## Al2O3 in R-3c, Mg atom occupying an Al lattice site (Mg_Al)
ML-DFT-r2SCAN results
remark: further charges may be stable
charge-state transition level (0/-) referenced to the VBM: 1.26 eV

## CaZr3 in Pm-3m
ML-DFT-r2SCAN results
incompressibility: 60 GPa

## MgCoRh2C in Amm2
ML-DFT-r2SCAN results
plasma frequency: 2.74 eV

## chalcopyrite Ga0.5Al0.5N, Ga antisite on the Al site (Ga_Al), in the growth that favours it most
ML-r2SCAN with HSE06 band edges results
remark: further charges may be stable
formation energy (EF = Eg/2): 0.05 eV

## BaYAuSe3 in Cmcm
ML-r2SCAN+rVV10 results
formation enthalpy: -1.76 eV atom⁻¹

## SZrTa2O8 in C2/c
ML-DFT-HSE06 results
remark: without LO-TO splitting
highest Γ-point phonon frequency: 994 cm-1

## Mg5Ga2Rh4O14 in P2/c
ML-r2SCAN and HSE06 results
electronic dielectric constant: 4.46

## BL Na2Hf(OH)6
ML-r2SCAN+rVV10 results
remark: this method failed a lab check
W_sep: 0.456 J m-2

## amorphous La44Al29Si18Cu9 oxide
ML-r2SCAN+rVV10 results
remark: a learned potential made the glass
ΔEf: -3.34 eV atom⁻¹

## CuFe5N4 in Cmc21
ML-DFT-r2SCAN results
room-temperature resistivity: 120 μΩ cm

## Ti4AlSb2 in Cmcm, (011) surface
ML-DFT-r2SCAN results
E_surf: 1.36 J m-2

## Ca6N3ClF2 in P-3m1
ML-DFT-r2SCAN results
ε_elec from r2SCAN: 4.12

## NbMg2Pd in P4/mmm
ML-DFT-r2SCAN results
predicted Eg: 0.00 eV

## Ba2Te2Pt7 in I4/mmm
ML-DFT-r2SCAN results
predicted Eg: 0.00 eV

## Zr4In2C2N5 in C2/m
ML-r2SCAN, quasi-harmonic to first order results
direction-averaged linear expansion coefficient αL(300 K) computed with the r2SCAN functional: 7.8 10⁻⁶/K

## Ho2HfO5 in Pnma
ML-DFT-r2SCAN results
conduction-band effective mass: 0.74 m0

## In2WN4 in P-1
ML-DFT-r2SCAN results
predicted Eg: 1.79 eV

## In(101) on BP(110) (zinc blende structure)
ML-r2SCAN+rVV10 results
remark: this method failed a lab check
ideal work of separation: 1.23 J m-2

## I41md TaP(001) on P21/c MoO2(10-1), fit 2
ML-r2SCAN+rVV10 results
remark: this method failed a lab check
ideal work of separation: 3.90 J m-2

## orthorhombic Y3GaO6(110)/Sr3BiC(110) (Pm-3m) junction
ML-r2SCAN+rVV10 results
remark: this method failed a lab check
ideal work of separation: 1.23 J m-2

## junction between In0.3125Al0.6875P and Zn0.375Cd0.625S on GaAs(001)
ML-HSE06+SOC results
remark: this method failed a lab check
conduction-band offset (Zn0.375Cd0.625S minus In0.3125Al0.6875P): -0.45 eV

## junction between β-Al0.75Ga1.25O3 and β-Al1.5Ga0.5O3 on β-Ga2O3(−201)
an ML model of a dielectric-dependent hybrid+SOC results
remark: this method failed a lab check
valence-band offset (β-Al0.75Ga1.25O3 minus β-Al1.5Ga0.5O3): 0.25 eV

## β-Ga2O3/β-Al0.75In0.5Ga0.75O3 on β-In0.25Ga1.75O3(001)
an ML model of a dielectric-dependent hybrid+SOC results
remark: this method failed a lab check
conduction-band offset (β-Al0.75In0.5Ga0.75O3 minus β-Ga2O3): 0.15 eV

## NaB3F6 in Amm2
ML-DFT-r2SCAN results
valence-band hole effective mass: 2.36 m0